## NiZr2Te4 (space group P-3m1)
ML-r²SCAN+rVV10 results
maximum local magnetic moment: 0.58 Bohr magnetons

## Sc3MnSi3 (space group C2/m)
ML-r2SCAN meta-GGA results
E_coh (SOC): 4.93 eV/atom

## AcIrGe5 (space group P4/mmm)
ML-r2SCAN meta-GGA results
plasma frequency along the direction where it is lowest: 3.57 eV

## Zr4Cu2In5 (space group I4/mmm)
ML-r2SCAN meta-GGA results
ε_2^inter(0.5 eV): 52

## Sr8Ga4CoCu3N4 (space group P4/mmm)
ML-r2SCAN meta-GGA results
E_coh (SOC): 3.58 eV/atom

## Ba3Rh4Fe7 (space group Cm)
ML-r2SCAN meta-GGA results
ratio of absorption cross-section to particle volume for a small sphere suspended in water at wavelengths of 400 to 700 nm: 15.5 μm²/μm³

## ScPt6P (space group P41)
ML-r2SCAN meta-GGA results
elastic stiffness constant C13: 178 GPa

## Ca2Ir3MgSi4 (space group Cm)
ML-r2SCAN meta-GGA results
E_coh (SOC): 5.13 eV/atom

## SrLaCrO4 (space group I4mm)
ML-r²SCAN+U shifted to the HSE06 gap results
Δn(589 nm): 0.046

## Cu3Si2Ta2O12 (space group Pn-3)
ML-r²SCAN+U results
E(lowest non-FM order) − E(FM): -2 meV per magnetic atom

## Rb2TlNi2F7 (space group I4/mmm)
ML-r²SCAN+U results
m*_DOS,h: 7.8 m_0

## MgPt6Ge (space group P4/mmm)
ML-r2SCAN meta-GGA results
density ρ: 17.5 g/cm3